Estimates, from a fitted model

ML-estimated forbidden gap [electron-volts]:
CsBS2 (Fm-3m): 3.72
Ti0.5Mn0.5Sn2O4: 1.84
BaReH8.64S0.36: 3.28
Ga2Li2GeSe6: 2.61
CaB5.82P0.18: 1.31
Ir0.63Co0.37O2: 0.68
LaOYSe2: 2.15
Nd0.1Sc1.9SO2: 3.89
Tl1.94Ag0.06Ni3S4: 0.99
CsPbBr0.65Cl2.35: 2.82
ordered Mg0.125Hg0.875Se: 0.60
InAgSeS: 1.60
hexagonal FeAg0.9Cu0.1O2 (P6_3/mmc): 1.85
monoclinic Tb0.01Nd0.99TaO4 (P2/c): 4.77
V2Nb2SrSe11: 0.37
Mn2BeAl4Sb4Se15: 1.61